compound & symmetry & method & remark & result \\
\hline
F10 Ni3 Rb4 & No. 139 & ML-r2SCAN+U & - & shear modulus 29.9 GPa \\
KNbO3/La0.5Y0.5Al0.25Lu0.75O3 heterojunction grown on GdScO3(001) & - & an ML model of a dielectric-dependent hybrid + SOC & this method failed a lab check & hole barrier from the first layer into the second -0.38 eV \\
Ir2Ag2In & P4/mbm & ML-r²SCAN & - & bulk modulus 163 GPa \\
AlGaN2(000-1) with a V5Si3 overlayer & - & ML-r2SCAN with HSE06 band edges & this method failed a lab check & electron barrier 1.58 eV \\
amorphous As0.41Sb0.3Te0.23Ge0.06 & - & ML-r2SCAN+D3 & a learned potential made the glass & estimated gap without tail states 1.03 eV \\
amorphous SiO2/HfO2 with an oxide layer of 75% Ba and 25% Gd & - & ML-r²SCAN & a learned potential made the glass; this method failed a lab check; the HfO2 is largely crystalline & threshold shift -1.159 V \\
Ca1 Ga4 O8 Sr1 & No. 4 & ML-HSE & - & electronic permittivity 3.02 \\
Pd(111) in contact with K-terminated KMgF3(001) & - & ML-r2SCAN+rVV10 with HSE06 band edges & - & electron barrier 5.92 eV \\